Machine-learning estimates, not calculations

polar orthorhombic HfO2 [Pca21], C_O substitution next to a Li_i interstitial
functional: surrogate HSE06
pair binding energy (C_O(+4) + Li_i(+1) → C_O–Li_i(+5)): -0.3 eV